amorphous Si-Mg-O-N (cation ratio Si:Mg = 90:10, N/(N+O) = 0.16) by ML-HSE06 hybrid DFT (remark: a learned potential made the glass) → estimated bandgap energy with band tails included 4.93 eV